Estimates for ideal, clean interfaces

trigonal Sb₂Te(0001)/hexagonal PdTe(101̄0) interface by estimated r²SCAN+rVV10 => work of separation 0.37 J/m²
rock-salt PaAs(100)/cubic ThN(100) interface by estimated r²SCAN+rVV10 => work of separation 1.66 J/m²
bcc Na(111)/orthorhombic W₂C(101) interface by estimated r²SCAN+rVV10 => work of separation 1.59 J/m²
cubic PrB₆(111)/trigonal MgAl₂C₂(0001) interface by estimated r²SCAN+rVV10 (remark: this method failed a lab check: work of separation) => work of separation 1.63 J/m²